Calculated results with some random noise added

wurtzite GaN [P63mc], interstitial F atom adjacent to the Li-on-Ga substitution by approximate HSE06 (remark: Li_Ga–F_i can rearrange into a lower defect; F_i can rearrange into a lower defect) -> fixed-charge binding energy (q = -2) 0.74 eV
Ti, substitutional Cu on the Ti sublattice diffusing with a Ti vacancy, hcp by approximate r2SCAN -> diffusion barrier (within the (0 0 1) plane) 0.86 eV
HfZrO4 [Pc], La on Zr's site next to Ti on Hf's site, an ordered alloy by approximate HSE06 -> binding energy when E_F lies at the conduction band's bottom 0.21 eV
β-Ga2O3, Be-on-Ga substitution with Hf occupying one Ga site as its nearest neighbour by approximate HSE06 -> binding energy of the complex formed via Be_Ga(-1) + Hf_Ga(+1) → Be_Ga–Hf_Ga(0) 0.27 eV